Approximate values from a learned model for real and hypothetical materials (not first-principles results)

We ran ML-r2SCAN on Co3Sc on amorphous ZrO2 (remark: a learned potential made the glass; this method failed a lab check) and found that its effective workfunction Φ_eff is 3.8 eV. When the Ru(0001)–Pt₂Si(101) (ThH2 type) interface is calculated with ML-r2SCAN+rVV10 (remark: this method failed a lab check), the W_sep is 3.5 J/m². We ran ML-r2SCAN on Rb2(MgH3)2P2 in C2/m (remark: without LO-TO splitting) and found that its highest phonon wavenumber at q = 0 (without LO–TO splitting) is 2501 cm⁻¹. When KLiAlH₅ in #21 is calculated with ML-r2SCAN, the ε(0) is 7.